Estimates for ideal, clean interfaces

Calculations on a Pm-3m ScAl3(110)/R-3m TlBiS2(10-14) stack with estimated r2SCAN+rVV10 (remark: this method failed a lab check: work of separation) yield a separation work of 1.7 J m-2.

With estimated r2SCAN+rVV10, we obtain for a P63/m Nb3Te4(10-10)/Fm-3m ScAs(100) stack a separation work of 1 J m-2.

Calculations on a Pm-3m RbGeI3(100)/F-43m InAs(100) stack with estimated r2SCAN+rVV10 yield a separation work of 0.8 J m-2.

Calculations on a Pm-3m VIr3(111)/P63/mmc InSe(0001) stack with estimated r2SCAN+rVV10 (remark: this method failed a lab check: work of separation) yield a separation work of 1.1 J m-2.

With estimated r2SCAN+rVV10, we obtain for Fm-3m Rh(111) on P6/mmm CoSn(20-21) a separation work of 3.8 J m-2.

With estimated r2SCAN+rVV10, we obtain for a P4/mmm MnPd(001)/Fm-3m BaS(100) stack (remark: this method failed a lab check: work of separation) a separation work of 1 J m-2.

With estimated r2SCAN+rVV10, we obtain for a P6222 NbSi2(0001)/P-4m2 InGaAs2(001) [zincblende (100)] stack (remark: this method failed a lab check: work of separation) a separation work of 1.7 J m-2.

Calculations on a film of Ni(111) on rutile-structured GeO2(101) with estimated r2SCAN+rVV10 (remark: this method failed a lab check: a work of adhesion's change between two substrates) yield an ideal work of separation (W_sep) of 1.9 J m-2.

With estimated r2SCAN+rVV10, we obtain for a P4/mmm FePt(101)/P-3m1 Ge2As2Te5(0001) stack (remark: this method failed a lab check: work of separation) a separation work of 1.4 J m-2.

With estimated r2SCAN+rVV10, we obtain for a Fm-3m TaC(100)/P-3m1 Ta2C(10-10) stack a separation work of 4.9 J m-2.

With estimated r2SCAN+rVV10, we obtain for a Fm-3m Au(111)/I-42d CuInSe2(103) stack (remark: this method failed a lab check: work of separation) a separation work of 1.3 J m-2.

Calculations on a Fm-3m NbN(100)/Im-3m K(110) stack with estimated r2SCAN+rVV10 yield a separation work of 0.5 J m-2.

With estimated r2SCAN+rVV10, we obtain for a Pm-3m HoTl(111)/I4/mmm MoSi2(110) stack a separation work of 2.6 J m-2.

Calculations on a P-6m2 MoP(10-10)/C2/m Y2Si2O7(110) stack with estimated r2SCAN+rVV10 (remark: this method failed a lab check: work of separation) yield a separation work of 0.7 J m-2.

With estimated r2SCAN+rVV10, we obtain for an I41/amd Sn(100)/Pm-3m PrCd(110) stack a separation work of 1.7 J m-2.

Calculations on a Cmcm InI(010)/Fd-3m C(110) stack with estimated r2SCAN+rVV10 yield a separation work of 0.9 J m-2.